Estimated by a model fitted to DFT

Crystal; Functional; Remark; Ideal work of separation (W_sep) [J m⁻²]
calcium fluoride (111)/tin monoxide (001); surrogate r²SCAN+rVV10; -; 0.2
Cr₅B₃(112)/hafnium diselenide (0001); surrogate r²SCAN+rVV10; this method failed a lab check: work of separation; 1.84